Estimates for ideal, clean interfaces

estimated r²SCAN+rVV10 gives C2/c Cu6Sn5(100) on R-3c RhF3(10-14) (remark: this method failed a lab check: work of separation) a work of separation (WoS) of 2.54 J/m².

estimated r²SCAN+rVV10 predicts that TaAs(103) (I4_1md)/Pt3Ge2(100) (Pnma) has a work of separation (WoS) of 2.44 J/m².

estimated r²SCAN+rVV10 gives Mo(110) (Im-3m)/CaSnO3(01-12) (R-3) (remark: this method failed a lab check: work of separation) a work of separation (WoS) of 2.24 J/m².

estimated r²SCAN+rVV10 gives SrSe(100) (Fm-3m)/ScNiSb(100) (F-43m) a work of separation (WoS) of 1.41 J/m².